Estimated by a model fitted to DFT

crystal & space group & system & method & result \\
\hline
zinc-blende BN & - & extra, interstitial copper atom next to a sodium atom at an interstitial site & ML-predicted HSE06 & binding energy (positive if they attract) (Cu_i(+2) + Na_i(+1) → Cu_i–Na_i(+3)) -1.03 eV \\
α-quartz SiO2 & P3221 & nearest-neighbor pair of substitutional Hf on the Si sublattice and Be at a Si site & ML-predicted HSE06 & Fermi-level-dependent binding energy at the conduction band's bottom 0.25 eV \\
rutile TiO2 & - & Mg_Ti-Zn_Ti complex & surrogate HSE06 & pair binding energy at total charge -2 0.26 eV \\
HfZrO4 & Pc & Al replacing a Hf atom next to a Ge_Hf substitution, an ordered alloy & surrogate HSE06 & binding energy at E_F = mid-gap 0.37 eV \\
zinc-blende CdTe & F-43m & 1NN complex of Nb on the Cd sublattice with substitutional As on the Te site & surrogate HSE06 & neutral-state association energy 1.77 eV \\
tetragonal SrTiO3 & - & Al at a Ti site paired with Be at a Sr site & ML-predicted HSE06 & charge-neutral pair binding energy 0.23 eV \\
monoclinic HfO2 & P21/c & Cu_i defect in the first coordination shell of P substituting for O & ML-predicted HSE06 & neutral-state association energy 3.82 eV \\
wurtzite AlN & - & Be on Al's site next to Nb on Al's site & estimated HSE06 & binding energy (positive if they attract) (Fermi level at the conduction band's bottom) -0.09 eV \\
theta-Al$_{2}$O$_{3}$ & - & complex formed by vanadium at an interstitial site and an As atom occupying an O lattice site & ML-estimated HSE06 & association energy ($\mathrm{As_{O}}$ (q = +2) + $\mathrm{vanadium_{i}}$ (q = +2) → ($\mathrm{As_{O}}$–$\mathrm{vanadium_{i}}$) (q = +4), positive = bound) -0.86 eV \\
InGaZnO4 & P2/m & Al substituting for In next to a missing Zn atom, an ordered alloy & surrogate HSE06 & binding energy (Fermi level at the valence band's top) 0.1 eV \\
bixbyite Y2O3 & - & nearest-neighbor pair of Ni substituting for Y and Al on the Y site & ML-estimated HSE06 & neutral-state association energy 0.47 eV \\
bixbyite In2O3 & Ia-3 & Ni_i interstitial beside an extra, interstitial hydrogen atom & ML-estimated HSE06 & complex binding energy with E_F at the conduction band's bottom 0.27 eV \\